Compound & Space group & Case & Functional & Result \\
\hline
Ti$_5$Rh$_4$ & Pnma & - & ML-r2SCAN & E$_{form}$ -0.75 eV per atom \\
WOs$_3$Ir$_3$ & P6$_3$/m & - & ML-r2SCAN & predicted band gap 0.00 eV \\
Ba$_2$YPd$_4$Sn$_3$ & P$\bar{4}$m2 & - & ML-r2SCAN & E$_{form}$ -0.79 eV per atom \\
ScGaGe2 & Cmcm & (001) surface & ML-r2SCAN & E$_{vac}$ − E$_F$ 4.28 eV \\